Values estimated by a neural network for known or invented materials (not simulated directly)

Task: estimate the ML model of a learned potential result for gallium-germanium-tellurium-sulfur glass (14 at.% Ga, 6 at.% Ge, 60 at.% Te and 20 at.% S).
Answer: density 4.99 g/cm³

Task: estimate the ML model of a learned potential result for amorphous Ge57Mg43 oxynitride with 18% N.
Answer: density 3.58 g/cm³

Q: What does an ML model of a learned potential give for amorphous Si54Al28Sr18 oxynitride with 6% N?
A: The density is 2.88 g/cm³.

Task: estimate the ML model of a learned potential result for Al22.2Ti14.8O63 glass.
Answer: density 3.61 g/cm³